Estimates for ideal, clean interfaces

ML-r²SCAN+rVV10 gives P6₃/mmc SrAgP (101̄2)/P3̄m1 ZrS₂ (0001) a work of separation of 0.88 J/m².